Estimated by a model fitted to DFT

surrogate HSE06 predicts that Nb on Hf's site next to interstitial Mn in monoclinic HfO2 has a binding energy of the pair in charge state +1 of 0.34 eV.